Machine-learning estimates, not calculations

According to ML-r²SCAN+rVV10, a NbAs(103)/ScAl₃(110) stack has a work of separation of 2.2 J/m².
At the ML-r²SCAN+rVV10 level, an Y₅Ge₃(0001)/WC(101̄0) stack shows a work of separation of 2.9 J/m².
According to ML-r²SCAN+rVV10, a hexagonal Co(101̄0)/rhombohedral CuAlO₂(011̄2) stack (remark: this method failed a lab check: work of separation) has a work of separation of 1.4 J/m².
According to ML-r²SCAN+rVV10, a Ti₃Se₄(112̄0)/Cu(100) stack has a work of separation of 1.2 J/m².
According to ML-r²SCAN+rVV10, a MgAu(110)/HfMo₂(111) stack has a work of separation of 3.1 J/m².
According to ML-r²SCAN+rVV10, a LaSb(100)/LaRu₂(111) stack has a work of separation of 1.5 J/m².
According to ML-r²SCAN+rVV10, a Cr₃C₂(001)/Bi₂SiO₅(100) stack (remark: this method failed a lab check: work of separation) has a work of separation of 3.1 J/m².
At the ML-r²SCAN+rVV10 level, a Co₂MnGa(110)/Au(110) stack shows a work of separation of 3.1 J/m².
According to ML-r²SCAN+rVV10, a Xe(110)/GdTaO₄(010) stack has a work of separation of 0.2 J/m².
According to ML-r²SCAN+rVV10, a TaAs(101)/MgSe₂(100) stack (remark: this method failed a lab check: work of separation) has a work of separation of 1.8 J/m².
At the ML-r²SCAN+rVV10 level, P-3m1 MgI2(0001) on Fm-3m MgO(100) shows a work of separation of 0.2 J/m².
According to ML-r²SCAN+rVV10, a Mo₂N(100)/cubic C(111) stack (remark: this method failed a lab check: work of separation) has a work of separation of 5.2 J/m².